Estimated by a model fitted to DFT

cubic BaSnO3 (110)/orthorhombic AgCuS (110) | surrogate r²SCAN+rVV10 | work of separation 0.78 J/m²
tetragonal TaNi2 (112)/cubic Rh2P (100) | surrogate r²SCAN+rVV10 | work of separation 5.3 J/m²
cubic Si (111)/rhombohedral InSe (0001) | surrogate r²SCAN+rVV10 | work of separation 0.96 J/m²
P4/mmm TiAl(001) on I4/mmm Sr3Ti2O7(001) | surrogate r²SCAN+rVV10 (remark: this method failed a lab check: work of separation) | work of separation 1.88 J/m²
Pm-3n Nb3Ge(100) on Fm-3m RbI(100) | surrogate r²SCAN+rVV10 (remark: this method failed a lab check: work of separation) | work of separation 0.82 J/m²
cubic Pd3Sn (100)/orthorhombic SiSe2 (110) | surrogate r²SCAN+rVV10 (remark: this method failed a lab check: work of separation) | work of separation 0.96 J/m²
TiO2 (001) (anatase structure) with a Ti (0001) overlayer | surrogate r²SCAN+rVV10 (remark: this method failed a lab check: a work of adhesion's change between two substrates) | work of separation 3.25 J/m²
cubic VN (100)/cubic MgCu2 (111) | surrogate r²SCAN+rVV10 | work of separation 1.93 J/m²
IrO2 (100) (rutile type) with an Au (111) overlayer | surrogate r²SCAN+rVV10 (remark: this method has passed no lab check, and failed one on pairs that react) | work of separation 1.6 J/m²
tetragonal Ta2B (001)/cubic PaN (111) | surrogate r²SCAN+rVV10 | work of separation 4.12 J/m²
orthorhombic Cr3C2 (001)/orthorhombic ScGe (111) | surrogate r²SCAN+rVV10 | work of separation 3.41 J/m²
Fm-3m NbN(100) on I4/mcm Ba3TiS5(001) | surrogate r²SCAN+rVV10 (remark: this method failed a lab check: work of separation) | work of separation 0.9 J/m²